# Surrogate-model predictions for possibly hypothetical materials (not first-principles results)

We ran ML-DFT-r2SCAN on a (10-1)-oriented surface of YMo4N5 (space group P2/c) and found that its work function φ is 3.2 eV. We ran an ML model of the study of a defect (r2SCAN+rVV10, against HSE06's band edges) on Co incorporated on the Ni sublattice in nickel dioxide (space group P-3m1) (remark: further charges may be stable) and found that its E_form (mid-gap Fermi level, growth conditions favoring the defect) is 0.4 eV. When 75.7K2O–11.2Al2O3–13.1GeO2 glass (mol%) is calculated with ML-r2SCAN with HSE06's shift (remark: a learned potential made the glass; this method failed a lab check), the estimated Tauc-plot optical bandgap is 3.3 eV. We ran ML-DFT-HSE06 on Sr2FeO3Cl (space group P4/nmm) and found that its ion-clamped dielectric constant is 3.9.